These calculated values have been blurred a little, so none is exact

The O interstitial paired with substitutional Zn in elemental silicon-I was studied in approximate HSE06, where its pair binding energy for Zn$_\text{Si}^{-1}$ + O$_\text{i}^{0}$ ⇌ (Zn$_\text{Si}$-O$_\text{i}$)$^{-1}$ (energy released on pairing) equals 0.39 eV.
O-site N paired with O-site C in polar orthorhombic hafnium(IV) oxide [Pca2$_{1}$] was studied in approximate HSE06, where its pair binding energy for C$_\text{O}^{+2}$ + N$_\text{O}^{-1}$ ⇌ (C$_\text{O}$-N$_\text{O}$)$^{+1}$ (energy released on pairing) equals 2.31 eV.
Within approximate HSE06, the H interstitial paired with a Hf vacancy in HfZrO$_{4}$ (hafnium zirconate) [Pc] (atomically ordered alloy) (remark: v_Hf–H_i(-5) may not be converged; v_Hf can rearrange into a lower defect) is found to have a pair binding energy for E$_{F}$ at the CBM (energy released on pairing) of 0.41 eV.
Within approximate HSE06, an O vacancy paired with Sn-site Ga in alpha-tin(II) oxide [P4/nmm] is found to have a pair binding energy for Ga$_\text{Sn}^{-1}$ + V$_\text{O}^{+2}$ ⇌ (Ga$_\text{Sn}$-V$_\text{O}$)$^{+1}$ (energy released on pairing) of 0.46 eV.
Within approximate HSE06, substitutional N paired with substitutional Al in diamond-cubic germanium is found to have a pair binding energy for E$_{F}$ at the VBM (energy released on pairing) of 1.08 eV.
Within approximate HSE06, Si-site P paired with Si-site Ge in α-quartz silicon(IV) oxide is found to have a pair binding energy for Ge$_\text{Si}^{0}$ + P$_\text{Si}^{+1}$ ⇌ (Ge$_\text{Si}$-P$_\text{Si}$)$^{+1}$ (energy released on pairing) of -0.35 eV.
Within approximate HSE06, Ga-site Ge paired with Ga-site Fe in beta-gallium sesquioxide is found to have a pair binding energy for E$_{F}$ at the CBM (energy released on pairing) of 0.56 eV.
The F interstitial paired with Si-site Mg in 4H-carborundum was studied in approximate HSE06, where its pair binding energy for neutral defects (energy released on pairing) equals 3.43 eV.
Ga-site Li paired with Ga-site Li in wurtzite gallium mononitride [P6$_{3}$mc] was studied in approximate HSE06 (remark: the host may rearrange around Li_Ga–Li_Ga(0)), where its pair binding energy for Li$_\text{Ga}^{0}$ + Li$_\text{Ga}^{0}$ ⇌ (Li$_\text{Ga}$-Li$_\text{Ga}$)$^{0}$ (energy released on pairing) equals 1.56 eV.
Within approximate HSE06, interstitial F paired with a Ca vacancy in fluorite calcium difluoride (remark: the host may rearrange around v_Ca–F_i(+2); the host may rearrange around v_Ca(+1); a lower state of v_Ca(+1) may be missing; the host may rearrange around F_i(+1)) is found to have a pair binding energy for Fermi level at the host's own trapped hole's level (energy released on pairing) of 0.5 eV.
Within approximate HSE06, Si-site P paired with Ge-site P in zinc blende SiGe [F-43m] (atomically ordered alloy) (remark: P_Ge–P_Si(+2) can rearrange into a lower defect; P_Ge–P_Si can rearrange into a lower defect; P_Si(+1) can rearrange into a lower defect) is found to have a pair binding energy for P$_\text{Ge}^{+1}$ + P$_\text{Si}^{+1}$ ⇌ (P$_\text{Ge}$-P$_\text{Si}$)$^{+2}$ (energy released on pairing) of -0.92 eV.
Within approximate HSE06, the H interstitial paired with the H interstitial in InGaZnO$_{4}$ (indium gallium zinc oxide) [P2/m] (atomically ordered alloy) is found to have a pair binding energy for E$_{F}$ at the VBM (energy released on pairing) of -0.52 eV.
In-site Zr paired with In-site Hf in c-diindium trioxide was studied in approximate HSE06, where its pair binding energy for Hf$_\text{In}^{+1}$ + Zr$_\text{In}^{+1}$ ⇌ (Hf$_\text{In}$-Zr$_\text{In}$)$^{+2}$ (energy released on pairing) equals 0.01 eV.
Ge on Al's site next to interstitial N in wurtzite AlN [P63mc] was studied in approximate HSE06 (remark: the host may rearrange around Ge_Al–N_i(-4); Ge_Al–N_i(-4) may not be converged), where its pair binding energy for E$_{F}$ at the CBM (energy released on pairing) equals 0.41 eV.